* Cu₂CoF₉ (P-3m1, trigonal): ML-r²SCAN+U shifted to the HSE06 gap index of refraction along c at a wavelength of 589 nm 2.20
* Cs₂Na₃Tl₅S₅ (P222₁, orthorhombic): ML-r²SCAN+rVV10 shifted to the HSE06 gap index of refraction along c at a wavelength of 589 nm 2.96